Surrogate-model predictions

With ML-estimated HSE06, we obtain for the vacancy-N pair (V_Hf–Nᵢ) in monoclinic HfO₂ (remark: shallow levels aren't counted) a charge-state transition level (+1/+3) referenced to the VBM of 0.93 eV.